rhodium metal, dilute Te solute by ML-r2SCAN → heat of solution from its element 0.37 eV
β-Al0.5In0.5GaO3/β-Al0.25Ga1.75O3 on β-In0.5Ga1.5O3(−201) by an ML model of a dielectric-dependent hybrid + spin-orbit coupling (remark: this method failed a lab check) → electron barrier from the first layer into the second -0.13 eV
Sr6VO8 [P21/c], (100) surface, from the bulk band edges by ML-r2SCAN → ionization potential 2.42 eV
Bi12CuO20 [C2] by ML-r²SCAN+U → formation energy -1.26 eV/atom
CrB contact on O-terminated diamond (100) by ML-r²SCAN with HSE06 band edges (remark: this method failed a lab check) → electron barrier 3.13 eV
Nb5Ge3B [P6_3/mcm, No. 193], (11-20) slab by ML-r2SCAN → surface energy 2.15 J/m2
glassy Zr0.82Ti0.18O2 by ML-r²SCAN+rVV10 (remark: a learned potential made the glass) → formation energy -3.61 eV/atom
barium indate [I-42m, No. 121], (001) slab by an ML model of the study of adsorption in HSE06+D4 (starting from r²SCAN's structures) → adsorption energy of CO by HSE06+D4 -0.87 eV
melt-quenched amorphous Co0.75Zr0.25 by ML-r2SCAN (remark: a learned potential made the glass) → formation energy -0.05 eV/atom
Al0.3125Ga0.6875P0.8125Sb0.1875/In0.4375Ga0.5625As0.125P0.875 on GaAs(001) by ML-HSE06 + spin-orbit coupling (remark: this method failed a lab check) → electron barrier from the first layer into the second 0.01 eV
La2Pd4GaSb3 [P-4m2] by ML-r2SCAN → formation energy -0.96 eV/atom
CuI2 [P21/c] by ML-r²SCAN+U → formation energy -0.17 eV/atom